Approximate values from a learned model:

Ce6V2Au3O in Ama2
functional: ML-r2SCAN
binding energy per atom relative to free atoms (SOC included): 4.72 eV per atom

Rb3Al(BO3)2 in P-1, T = 300 K
functional: ML-r2SCAN
frequency ω at which the normalized cumulative κL reaches 90%: 287 cm⁻¹

NiGe2S5 in P-1
functional: ML-r²SCAN+rVV10
min(E_non-FM) − EFM: -14 meV per magnetic atom

SrAg2GeSe4 in I222
functional: ML-r²SCAN+rVV10
estimated dE_g/d ln V: 2.76 eV